| compound | space group | system | theory | E_f [eV] |
|---|---|---|---|---|
| ZrNiSi | No. 62 | neutral point defect V_{Si}, Si-rich | ML-r²SCAN | 4.1 |
| Y2HgSe4 | No. 186 | neutral point defect V_{Se}, Se-rich | ML-r²SCAN+rVV10 | 1.8 |
| MnAl4PSe6 | No. 2 | neutral point defect V_{Se}, Se-rich | ML-r²SCAN+rVV10 | 2.6 |
| P2GeN | No. 194 | neutral point defect V_{Ge}, Ge-rich | ML-r²SCAN | 0.5 |
| LaRu2Sn2 | No. 139 | neutral point defect V_{Sn}, Sn-rich | ML-r²SCAN | 3.5 |
| La2S | No. 139 | neutral point defect V_{La}, La-rich | ML-r²SCAN+rVV10 | 1.3 |
| MnCo3 | No. 221 | neutral point defect V_{Mn}, Mn-rich | ML-r²SCAN | 2.2 |
| KAuZnSe5 | No. 11 | neutral point defect V_{Se}, Se-rich | ML-r²SCAN | 0.6 |
| Rb4BaU3O12 | No. 229 | neutral point defect V_{O}, O-rich | ML-r²SCAN | 4.3 |
| Ti4BeN2 | No. 13 | neutral point defect V_{N}, N-rich | ML-r²SCAN | 4.7 |
| MgTiAu2 | No. 47 | neutral point defect V_{Au}, Au-rich | ML-r²SCAN | 1.7 |
| Ba3Ag2Zn9 | No. 71 | neutral point defect V_{Ag}, Ag-rich | ML-r²SCAN | 0.8 |